Surrogate-model predictions

Q: What does estimated r²SCAN+rVV10 give for C2/m CuAl(10-1) on Pm-3m ScRh3(100)?
A: The work of separation is 4.82 J/m².